Estimates for ideal, clean interfaces

TiSb2(110) (I4/mcm) on a V3Sb(100) (Pm-3n) substrate; estimated r²SCAN+rVV10; work per unit area to separate the interface into two free surfaces: 2.75 J m⁻²
P63/mmc V2AlC(0001) on Cmcm ScGe(001); estimated r²SCAN+rVV10; work per unit area to separate the interface into two free surfaces: 3.38 J m⁻²
NiSb2(101) (Pnnm) on a Ru(0001) (P6_3/mmc) substrate; estimated r²SCAN+rVV10; work per unit area to separate the interface into two free surfaces: 2.71 J m⁻²
Ta2Se(001) (P4/nmm) on a NbRh3(100) (Pm-3m) substrate; estimated r²SCAN+rVV10; work per unit area to separate the interface into two free surfaces: 1.75 J m⁻²